A fitted model's guesses (not first-principles results).

Task: estimate the ML-r²SCAN result for Cu2Sn2AsN3 [Pnma].
Answer: Drude plasma frequency 2.8 eV

Task: estimate the ML-r²SCAN result for cubic Sr₃Pd₃Se₈ [I4̄3d].
Answer: Drude plasma frequency 1.8 eV